Task: estimate the ML-r2SCAN result for Ti6Ga2GeIr6Os3 (C2/m).
Answer: maximum sphere-projected spin moment 0.45 μB

Task: estimate the ML-r2SCAN result for RbCr(SeO4)2 (P-3).
Answer: maximum sphere-projected spin moment 2.37 μB

Q: What does ML-r2SCAN give for Ba8 Mo2 O27 Ru7 (Immm)?
A: The maximum sphere-projected spin moment is 1.19 μB.

Task: estimate the ML-r2SCAN result for CsDy2TeIrS6O3 (P1) (remark: 4f moments left out).
Answer: maximum sphere-projected spin moment 0.51 μB

Task: estimate the ML-r2SCAN+rVV10 result for Cs2 Se6 U1 Y2 (C2/m).
Answer: maximum sphere-projected spin moment 2.01 μB

Q: What does ML-r2SCAN give for Rh2CuZn6 (P6/mmm)?
A: The maximum sphere-projected spin moment is 0.33 μB.

Task: estimate the ML-r2SCAN+U result for Cu1 Ni5 O19 P4 Ti1 (Pm).
Answer: maximum sphere-projected spin moment 1.69 μB

Q: What does ML-r2SCAN give for Mg3Sc6CoSnRh9 (Imm2)?
A: The maximum sphere-projected spin moment is 1.90 μB.

Task: estimate the ML-r2SCAN result for Mn4 Rh7 Sn1 Ta4 (P$\bar{6}$2m).
Answer: maximum sphere-projected spin moment 3.71 μB

Q: What does ML-r2SCAN+U give for Ag1 Fe1 O8 S2 (C2/m)?
A: The maximum sphere-projected spin moment is 4.03 μB.

Task: estimate the ML-r2SCAN+U result for C1 Cd4 Cu1 O12 P2 (P3).
Answer: maximum sphere-projected spin moment 0.76 μB

Task: estimate the ML-r2SCAN+U result for As4 Co5 Cu1 Li2 O20 (P2$_1$).
Answer: maximum sphere-projected spin moment 2.51 μB

Q: What does ML-r2SCAN give for Cu2 Ir3 Sr1 (P6/mmm)?
A: The maximum sphere-projected spin moment is 0.39 μB.

Q: What does ML-r2SCAN give for Ge3 Mg1 Mn1 (I4mm)?
A: The maximum sphere-projected spin moment is 2.58 μB.

Task: estimate the ML-r2SCAN result for As4 Ba2 Cu3 Mn1 (P$\bar{4}$m2).
Answer: maximum sphere-projected spin moment 4.05 μB

Q: What does ML-r2SCAN give for Ga1 Ni6 Zn1 (P4/nmm)?
A: The maximum sphere-projected spin moment is 0.63 μB.